Estimates from a network trained on simulations for known or invented materials:

## orthorhombic HgRbS3Sc (space group Cmcm)
ML-r2SCAN+rVV10 results
average electron effective mass: 0.70 m0